Neither calculated nor measured, every value below is a machine-learned model's estimate of what the named method would find. Some random noise has been added.

This section concerns an interface holding 5.6 atoms/nm² of N between Al3Sc(111) and 4H-type SiC(11-20) (remark: this method failed its lab check), whose relaxed separation work in estimated r²SCAN+rVV10 is about 3.2 J/m².
Q: What is the estimated r²SCAN relaxed work of adhesion for the interface between Cd(0001) and LaOBr(001) containing 1/3 ML of Mn (remark: not checked against measurements)? A: 0.1 J/m².
The short answer is that the estimated r²SCAN relaxed interfacial work of separation for the Co(0001)/TiO2-terminated SrTiO3(001) interface with 13.2 atoms of B per square nanometre (remark: not checked against measurements) is 2.6 J/m².
For the Zn_{Ge}–Au_{i} pair in diamond-cubic Ge, the complex binding energy (neutral pair from neutral constituents, positive = bound) expected from estimated HSE is 1.0 eV.
Going by estimated HSE, the complex binding energy for neutral pair from neutral constituents (positive if bound) for the O_{N}–Zr_{i} pair in GaN should be 0.05 eV.
The value we adopt for the estimated r²SCAN+rVV10 work of separation (relaxed, with the impurity staying on whichever surface gives the lower energy) of WC-terminated W2C(110) coated with Ca(001), with 1.3e15 atoms/cm² of Cl at the boundary (remark: this method has passed no lab check, and failed one on pairs that react) is about 1.1 J/m².
Based on estimated HSE, the pairing energy for neutral pair from neutral constituents (> 0 is attractive) for Re on Ga's site next to interstitial Hf in zinc-blende GaP (F-43m) is estimated at 1.6 eV.
Within estimated HSE, the incremental interstitial binding energy for diamond cubic Si containing the Ti_i defect attached to the dopant-decorated vacancy As2V (remark: all defects neutral) comes to about 2.7 eV.
Method: estimated HSE; property: binding energy (positive if they attract) (between neutral defects); structure: the sulfur interstitial adjacent to the tantalum interstitial in α-SnO; value: about 0.3 eV.
Within the estimated r²SCAN+rVV10 approximation, the relaxed film-substrate work of separation for Ta(110) bonded to C54-type TiSi2(010) with an amount of Cr equivalent to 1 ML in between (remark: this method has passed no lab check, and failed one on pairs that react) takes the value 4.5 J/m².
Estimated r²SCAN | AgMg(110) deposited over O impurities at 5.6e14 cm⁻² on ZnTiO3(0001) (remark: not checked against measurements) | relaxed work of separation (cost per unit area of detaching the film, with the impurity on the more favourable face) | 1.1 J/m²
Checked the estimated r²SCAN segregation energy (negative when the best interface site is more stable than a site inside the semiconductor) for S on a host lattice site at the Ge(110) face beneath a layer of AuCu (remark: an idealized interface) and got -2.42 eV.
Density functional theory with estimated HSE puts the interstitial binding energy (relative to the existing neutral cluster and a distant neutral interstitial, positive if bound) for a single B4V defect in Si (elemental silicon) after capturing Mn at an interstitial site at about 2.5 eV.
For one Hf atom in an interstitial position in the interfacial region of Re (hcp)/SiGe(110) (remark: an idealized interface), the estimated r²SCAN solute segregation energy (energy with the dopant at its preferred interface site less that with it in the semiconductor) is -3.16 eV.
This section concerns Au(001) deposited over an amount of C equivalent to 0.80 ML on YF3(111) (remark: this method failed a lab check: a work of adhesion's change between two substrates), whose interfacial work of separation (both surfaces relaxed, impurity retained by the one that binds it more strongly) in estimated r²SCAN+rVV10 is about 0.3 J/m².
